Surrogate-model predictions for known or invented materials (not first-principles results):

Calculations on C16H14GeN6O4 (P-1) with ML-r2SCAN+rVV10 and HSE06 yield a reflectance below the gap of 0.07.
Calculations on SrAs2O6 (P63/mcm) with ML-HSE06 yield a reflectance below the gap of 0.08.
With ML-HSE06, we obtain for Rb2FeBr5 (Pnma) a reflectance below the gap of 0.08.
With ML-r2SCAN and r2SCAN+rVV10, we obtain for Cl6Rb2S (Fm-3m) a reflectance below the gap of 0.10.
Calculations on BaCaMgP2 (Cmc21) with ML-HSE06 yield a reflectance below the gap of 0.21.
With ML-HSE06, we obtain for CeCuF6 (P-1) a reflectance below the gap of 0.053.
With ML-HSE06, we obtain for BiLiS2 (P21/c) a reflectance below the gap of 0.24.
With ML-HSE06, we obtain for LaAl3H12 (R-3m) a reflectance below the gap of 0.09.